Predictions of a model fitted to DFT for known or invented materials.

| crystal | functional | remark | effective work function [eV] |
|---|---|---|---|
| BaMg electrode on SiO2 | ML-DFT-r2SCAN | a learned potential made the glass; this method failed a lab check | 2.84 |
| Ti3La on amorphous ZrO2 | ML-DFT-r2SCAN | a learned potential made the glass; this method failed a lab check | 3.59 |
| largely disordered MgV on amorphous Al2O3 | ML-DFT-r2SCAN | a learned potential made the glass; this method failed a lab check | 3.32 |
| Co3Al on amorphous SiO2 | ML-DFT-r2SCAN | a learned potential made the glass; this method failed a lab check | 4.11 |
| Sn3Ta electrode on SiO2 | ML-DFT-r2SCAN | a learned potential made the glass; this method failed a lab check | 4.29 |
| YMo on amorphous Al2O3 | ML-DFT-r2SCAN | a learned potential made the glass; this method failed a lab check | 3.38 |
| ZnAg electrode on SiO2 | ML-DFT-r2SCAN | a learned potential made the glass; this method failed a lab check | 3.98 |
| crystalline TiZrC2 electrode on ZrO2, with 4.5 O/nm² at the interface | ML-DFT-r2SCAN | a learned potential made the glass; this method failed a lab check | 3.52 |
| crystalline Ta3HfC4 electrode on ZrO2, with 7 O/nm² at the interface | ML-DFT-r2SCAN | a learned potential made the glass; this method failed a lab check | 3.72 |
| Y3Tl electrode on ZrO2 | ML-DFT-r2SCAN | a learned potential made the glass; this method failed a lab check | 3.57 |
| ReTa electrode on Al2O3 | ML-DFT-r2SCAN | a learned potential made the glass; this method failed a lab check | 3.93 |
| Sn3Ca electrode on HfO2 | ML-DFT-r2SCAN | a learned potential made the glass; this method failed a lab check | 3.47 |
| crystalline Zr3ScC4 electrode on ZrO2, with 7 O/nm² at the interface | ML-DFT-r2SCAN | a learned potential made the glass; this method failed a lab check | 3.98 |
| largely disordered La3Zr on amorphous HfO2 | ML-DFT-r2SCAN | a learned potential made the glass; this method failed a lab check | 3.33 |
| largely disordered AgZr electrode on HfO2 | ML-DFT-r2SCAN | a learned potential made the glass; this method failed a lab check | 3.56 |
| largely disordered Hf3Ru electrode on ZrO2, with 4.5 O/nm² at the interface | ML-DFT-r2SCAN | a learned potential made the glass; this method failed a lab check | 3.56 |